Within ML-DFT-r2SCAN, Al2GeSb2Se4S3 (space group R3c) is found to have an orientation-averaged linear expansion coefficient α(300 K) of 12.2 ppm/°C.